Calculated results with some random noise added

baddeleyite (ZrO<sub>2</sub>), Sc<sub>Zr</sub>-V<sub>O</sub>
functional: approximate HSE06 hybrid DFT
E<sub>bind</sub> ((Sc<sub>Zr</sub>–V<sub>O</sub>) (q = 0) from Sc<sub>Zr</sub> (q = -1) + V<sub>O</sub> (q = +1), positive = bound): 0.66 eV

β-Si<sub>3</sub>N<sub>4</sub>, C<sub>N</sub>-Mg<sub>Si</sub>
functional: approximate HSE06 hybrid DFT
remark: C_N–Mg_Si can rearrange into a lower defect
E<sub>bind</sub> (Fermi level in the middle of the gap, positive = bound): -1.41 eV

wurtzite AlN [#186], B<sub>Al</sub>-O<sub>N</sub>
functional: approximate HSE06 hybrid DFT
E<sub>bind</sub> ((B<sub>Al</sub>–O<sub>N</sub>) (q = 0) from B<sub>Al</sub> (q = 0) + O<sub>N</sub> (q = 0), positive = bound): 1.25 eV

wurtzite GaN [#186], Be<sub>Ga</sub>-P<sub>N</sub>
functional: approximate HSE06 hybrid DFT
remark: Be_Ga–P_N can rearrange into a lower defect
E<sub>bind</sub> ((Be<sub>Ga</sub>–P<sub>N</sub>) (q = -1) from Be<sub>Ga</sub> (q = -1) + P<sub>N</sub> (q = 0), positive = bound): 0.33 eV

HfZrO4 [Pc], F on O's site next to a vacancy of Hf, an ordered alloy
functional: approximate HSE06 hybrid DFT
remark: the host may rearrange around F_O–v_Hf(0); F_O–v_Hf can rearrange into a lower defect; the host may rearrange around v_Hf(-1); v_Hf can rearrange into a lower defect
E<sub>bind</sub> ((F<sub>O</sub>–V<sub>Hf</sub>) (q = 0) from F<sub>O</sub> (q = +1) + V<sub>Hf</sub> (q = -1), positive = bound): 0.47 eV

diamond-cubic Ge [Fd-3m], Al on Ge's site next to a vacancy of Ge
functional: approximate HSE06 hybrid DFT
E<sub>bind</sub> ((Al<sub>Ge</sub>–V<sub>Ge</sub>) (q = -3) from Al<sub>Ge</sub> (q = -1) + V<sub>Ge</sub> (q = -2), positive = bound): 0.6 eV

cubic In<sub>2</sub>O<sub>3</sub>, C<sub>O</sub>-Ti<sub>In</sub>
functional: approximate HSE06 hybrid DFT
remark: the host may rearrange around C_O–Ti_In(+5); C_O–Ti_In(+5) may not be converged; C_O(+6) may not be converged
E<sub>bind</sub> (Fermi level in the middle of the gap, positive = bound): -0.77 eV

tetragonal SrTiO<sub>3</sub> [#140], Mg<sub>Ti</sub>-Na<sub>Sr</sub>
functional: approximate HSE06 hybrid DFT
remark: sensitive to the host's soft mode; the perfect host can distort, which the reference lacks; the host may rearrange around Mg_Ti–Na_Sr(0); the host may rearrange around Mg_Ti(0)
E<sub>bind</sub> (neutral pair from neutral constituents, positive = bound): 0.56 eV

tetragonal rutile SnO<sub>2</sub>, Ta<sub>Sn</sub>-V<sub>O</sub>
functional: approximate HSE06 hybrid DFT
E<sub>bind</sub> (Fermi level in the middle of the gap, positive = bound): -0.34 eV

4H-SiC, Be<sub>Si</sub>-Be<sub>Si</sub>
functional: approximate HSE06 hybrid DFT
remark: Be_Si–Be_Si can rearrange into a lower defect
E<sub>bind</sub> ((Be<sub>Si</sub>–Be<sub>Si</sub>) (q = -2) from Be<sub>Si</sub> (q = -1) + Be<sub>Si</sub> (q = -1), positive = bound): -0.5 eV

alpha-Al<sub>2</sub>O<sub>3</sub> [#167], Si<sub>Al</sub>-Ti<sub>Al</sub>
functional: approximate HSE06 hybrid DFT
E<sub>bind</sub> (Fermi level in the middle of the gap, positive = bound): 0.28 eV

cuprite Cu<sub>2</sub>O, Mg<sub>Cu</sub>-N<sub>O</sub>
functional: approximate HSE06 hybrid DFT
remark: Mg_Cu–N_O(0) has rearranged away from the named sites
E<sub>bind</sub> (neutral pair from neutral constituents, positive = bound): 1.8 eV

HfO<sub>2</sub> [#29], Zr<sub>Hf</sub>-Zr<sub>Hf</sub>
functional: approximate HSE06 hybrid DFT
E<sub>bind</sub> ((Zr<sub>Hf</sub>–Zr<sub>Hf</sub>) (q = -1) from Zr<sub>Hf</sub> (q = -1) + Zr<sub>Hf</sub> (q = 0), positive = bound): -0.21 eV

C [#227], As<sub>C</sub>-Be<sub>C</sub>
functional: approximate HSE06 hybrid DFT
E<sub>bind</sub> ((As<sub>C</sub>–Be<sub>C</sub>) (q = +1) from As<sub>C</sub> (q = +1) + Be<sub>C</sub> (q = 0), positive = bound): 2.82 eV

diamond cubic Si, In<sub>Si</sub>-In<sub>Si</sub>
functional: approximate HSE06 hybrid DFT
E<sub>bind</sub> (neutral pair from neutral constituents, positive = bound): 1.09 eV

fluorite CaF<sub>2</sub>, V<sub>Ca</sub>-F<sub>i</sub>
functional: approximate HSE06 hybrid DFT
remark: the host may rearrange around v_Ca–F_i(+1); the host may rearrange around v_Ca(+1); a lower state of v_Ca(+1) may be missing
E<sub>bind</sub> ((V<sub>Ca</sub>–F<sub>i</sub>) (q = +1) from V<sub>Ca</sub> (q = +1) + F<sub>i</sub> (q = 0), positive = bound): 0.42 eV